ML-r²SCAN+rVV10 predicts that orthorhombic Ag₃Sn(100)/rhombohedral Ba₃As₂O₈(0001) (remark: this method failed a lab check) has a work of separation W_sep of 0.38 J m⁻².

ML-r²SCAN+rVV10 gives Fd-3m La2Zr2O7(110) on P63mc ZnO(10-10) (remark: this method failed a lab check) a work of separation W_sep of 1.15 J m⁻².

ML-r²SCAN+rVV10 predicts that hexagonal Zr₂N₂S(0001)/cubic C(111) (remark: this method failed a lab check) has a work of separation W_sep of 3.43 J m⁻².

ML-r²SCAN+rVV10 gives cubic MgAu(110)/tetragonal HgCdTe₂(001) [zincblende (100)] (remark: this method failed a lab check) a work of separation W_sep of 0.78 J m⁻².

ML-r²SCAN+rVV10 predicts that cubic ScAs(100)/cubic GaAs(110) (remark: this method failed a lab check) has a work of separation W_sep of 0.62 J m⁻².

ML-r²SCAN+rVV10 predicts that cubic Ca(100)/monoclinic Ga₂O₃(100) (remark: this method failed a lab check) has a work of separation W_sep of 1.75 J m⁻².

ML-r²SCAN+rVV10 gives tetragonal In₂S₃(001)/hexagonal GaN(112̄0) (remark: this method failed a lab check) a work of separation W_sep of 1.43 J m⁻².

ML-r²SCAN+rVV10 predicts that Pmn21 Cu2CdSiS4(110) on R-3m GeSb2Te4(0001) (remark: this method failed a lab check) has a work of separation W_sep of 0.30 J m⁻².

ML-r²SCAN+rVV10 gives tetragonal NbGa₃(112)/orthorhombic NiSi(011), fit 4 (remark: this method failed a lab check) a work of separation W_sep of 2.61 J m⁻².

ML-r²SCAN+rVV10 gives orthorhombic V₂B₃(010)/cubic GaAs(100), fit 2 (remark: this method failed a lab check) a work of separation W_sep of 3.19 J m⁻².

ML-r²SCAN+rVV10 gives 6H SiC(101̄0)/monoclinic TlAsS₂(001) (remark: this method failed a lab check) a work of separation W_sep of 1.86 J m⁻².

ML-r²SCAN+rVV10 predicts that orthorhombic GeS(001)/cubic SiC₂N₄(110) (remark: this method failed a lab check) has a work of separation W_sep of 0.26 J m⁻².